formula  symmetry  method  remark  result
P4/mmm MnPd(001)/F-43m AlAs(100) interface  -  ML-r2SCAN+rVV10 with HSE06 band edges  this method failed a lab check  electron barrier 1.14 eV
Mo3Ga/CdS(10-10)  -  ML-r²SCAN  -  interface energy 1.32 J/m²
HfSiPO2N3  P21/c  ML-r²SCAN  -  estimated band gap 3.32 eV
NaBi2NbO6  Pa-3  ML-r2SCAN and HSE06  -  electronic permittivity 4.90
Mg2RhIrSn4  Amm2  ML-r²SCAN  -  estimated band gap 0.00 eV
CsLiBrCl  R3m  ML-r²SCAN  -  shear modulus 6.0 GPa
P-3m1 HfSe2(0001)/R-3 La4Ti3O12(0001) heterojunction  -  ML-r2SCAN+rVV10 with HSE06 band edges  -  valence offset (film less substrate) 0.32 eV
HfO2/NiPd interface, interfacial oxygen 4.5 nm⁻²  -  ML-r²SCAN  a learned potential made the glass; this method failed a lab check  effective work function 5.48 eV
ScZr3  P63/mmc  ML-r2SCAN+rVV10  -  estimated band gap 0.00 eV
monolayer antimonene on Bi(0001)  -  ML-r2SCAN+rVV10 with HSE06 band edges  this method failed a lab check  electron barrier 0.56 eV
P-31m Ta2N(10-10)/P-3m1 MgI2(01-11) interface, lattice match 4  -  ML-r2SCAN+rVV10 with HSE06 band edges  this method failed a lab check  electron barrier 1.34 eV
AgCrZrS4  Imma  ML-r2SCAN+rVV10  -  mean lattice thermal conductivity with one isotope of each element at 300 K by the Boltzmann equation in r2SCAN 2.55 W/(m K)